Every entry in this file is a machine-learned estimate of what the listed functional would return, not a calculated or measured result. Some random noise has been added.

For reference, the estimated HSE06 binding energy (neutral defects, > 0 is attractive) for a Mn–Cr defect pair (Mn_i–Cr_Ge) in diamond-cubic Ge (Fd-3m) is 2.4 eV.
The estimated HSE06 binding energy of the complex for neutral defects (positive if bound) for an Al atom occupying a B lattice site next to a P atom occupying a N lattice site in hexagonal boron nitride is about 1.0 eV.
This section concerns an added Co atom on top of the layer and Bi occupying one S site in adjacent positions in the 1L-WS₂ lattice (remark: all defects neutral), whose binding energy in estimated HSE06 is 1.7 eV.
For the E_bind (positive means attraction) for neutral pair from neutral constituents of the Co_Ga-Mo_i complex in beta-gallium oxide, estimated HSE06 yields 2.8 eV.
Within estimated r2SCAN, the energy of segregation (dopant at the optimal interface site minus dopant in the semiconductor) for Ta₅Si₃ on Ge(001) with Bi occupying one Ge site at the interface (remark: an idealized interface) comes to -1.58 eV.
What does estimated HSE06 give for the binding energy (positive if they attract) (between neutral defects) of a vacancy of Cd next to interstitial Fe in zinc-blende CdTe (F-43m)? about 2.9 eV.
For the binding energy (positive if they attract) (between neutral defects) of the complex formed by H at the Ge position and Au at the Ge position in zinc blende SiGe (ordered alloy), estimated HSE06 yields about 1.03 eV.
In estimated HSE06, the complex binding energy (positive = bound) for neutral defects associated with lithium on the germanium site neighboring vanadium on the germanium site in zinc blende Si0.5Ge0.5 (F-43m, alloy with ordered site occupancy) is about 1.9 eV.
For a system consisting of the YGa₂/Si(001) heterointerface hosting one H atom in an interstitial position (remark: an idealized interface), the estimated r2SCAN interfacial dopant segregation energy is -1.7 eV.
The estimated HSE06 prediction for the binding energy (positive if they attract) (between neutral defects) of the Si_Ge–C_Ge center in diamond-cubic germanium (Fd-3m) is 0.0 eV.
Using estimated HSE06, we find that the binding energy (positive means attraction) for neutral pair from neutral constituents for the (Mn_Ga + Sr_Ga) complex in zinc-blende gallium phosphide is about 1.2 eV.
Modelling the (Cl(i)–Cl(O)) defect complex in θ-Al2O3 with estimated HSE06, one finds that the pair binding energy (positive = bound) for neutral pair from neutral constituents is 2.5 eV.
For the best-site segregation energy (interface minus semiconductor interior) for the Ta_i defect at the interface of Y₃Au₂ (relaxed from COD 2018283) on Si(001) (remark: an idealized interface), the estimated r2SCAN value is -2.7 eV.
For the complex formed when one Hf atom in an interstitial position joins a vacant site bordered by three Sn in substitutional positions in diamond-cubic Ge (remark: all defects neutral), the binding energy of the added interstitial expected from estimated HSE06 is about 2.2 eV.
The estimated r2SCAN number for the separation energy per unit area (after relaxation, impurity kept on the side that minimizes the energy) of Rh(001) on SiC(10-10) (4H structure) with a sheet density of 1.1e15 S atoms per cm² where the two meet (remark: not checked against measurements) is 0.8 J/m^2.
The estimated HSE06 value of the binding energy Eb (positive if bound) for neutral pair from neutral constituents for the nickel–ruthenium complex (Ni_W–Ru_i) in 2H-WS2 is 3.3 eV.
